Estimates, from a fitted model

Columns: ML-estimated volume per atom [Å³]; ML-estimated bulk modulus [gigapascals]
LiFe3Pd = 13.07 112
Tb2InGa2 = 23.0 71
Ni1 O14 Pr1 Rb3 V4 = 16.56 54
Na1 O1 Rb1 = 18.82 35.5
Cl6 Ge7 H5 O1 Ta1 = 20.7 15.8
H12Pb2C4Br2O = 12.80 15.8
Cs2 Cu1 H4 Mo2 O10 = 15.01 27.0
H5AgSeC6 = 11.79 13.4
F6 Fe2 K1 = 14.00 61
Co2 Hg3 La14 O9 S18 = 20.8 81
Co1 Dy1 Mn1 O6 Yb1 = 10.97 177
Al5H9C3N2O10 = 10.75 42.9
B0.97Sb0.03Ba9Br4N2Cl3F2 = 30.0 32.5
FeTi1.8Te0.2S4 = 17.34 73
Ca1 O8 P2 Zr1 = 12.46 86
Ba1 O18 Rb4 V6 = 17.69 36.0
Rb1 S4 Si1 V1 = 24.2 23.1
Na2Cu1.6Mn0.4TeO6 = 12.03 80
Cl3 N1 O3 Pr4 = 19.22 78
C5 Cl3 In1 O12 Se2 = 16.17 15.5
Ho1 Pd1 Si1 = 18.16 123
Fe1 O6 Pd3 Sr2 = 13.53 114
In2Co3O2 = 13.01 137
C9 O9 Ru3 Se2 (P-1) = 17.71 14.8